Task: estimate the ML-r2SCAN with HSE06's shift result for amorphous Te₀.₃₆As₀.₃₁Se₀.₂Ge₀.₁₃ (remark: a learned potential made the glass; this method failed a lab check).
Answer: estimated optical band gap (Tauc) 0.90 eV

Q: What does ML-HSE06 hybrid DFT give for ordered Ba₀.₅Ca₀.₅N [Cmce]?
A: The high-frequency relative permittivity is 5.79.

Q: What does ML-r2SCAN+U and HSE06 give for MoCrNb3O11 [R-3c]?
A: The high-frequency relative permittivity is 6.19.

Q: What does ML-r2SCAN with HSE06's shift give for amorphous Pd81Ti13La6 oxide (remark: a learned potential made the glass; this method failed a lab check)?
A: The estimated optical band gap (Tauc) is 3.33 eV.

Q: What does ML-r2SCAN with HSE06 band edges give for N on S's site in Mg5Se4S [Immm] (in the growth that favours it most) (remark: further charges may be stable)?
A: The formation energy for EF in the middle of the band gap is 1.09 eV.

Task: estimate the ML-r2SCAN meta-GGA result for Ca₅Te₃O₁₄ [Cmce].
Answer: static k value 17.6

Task: estimate the ML-HSE06 hybrid DFT result for a nitrogen-on-zinc antisite defect in Zn₄P₆ON₁₂ [I4̄3m] (remark: further charges may be stable).
Answer: (-/0) CTL above the VBM 2.09 eV

Q: What does ML-r2SCAN+rVV10 with HSE06 band edges give for the cubic Li₂O (111)/orthorhombic SnS (100) heterojunction?
A: The valence band step from the substrate to the film is -1.28 eV.